Q: What does ML-HSE06 hybrid DFT give for a germanium substitutional on phosphorus (GeP) in ordered Ga0.5Al0.5P (space group R3m) (remark: further charges may be stable)?
A: The charge-state transition level (0/-) referenced to the VBM is 0.55 eV.

Q: What does ML-r²SCAN+D3 give for amorphous As38Ge8Se38S16 (remark: a learned potential made the glass)?
A: The estimated electronic gap not counting tail states is 1.78 eV.

Q: What does ML-r²SCAN+rVV10 give for praseodymium zirconium oxide (Pr2ZrO5) (space group Pnma)?
A: The modulus of rigidity (G) is 67 GPa.

Q: What does ML-r²SCAN+rVV10 give for Pnma MoO3(100) on Fd-3m Si(110), fit 3 (remark: this method failed a lab check)?
A: The work of interfacial separation is 1.78 J/m^2.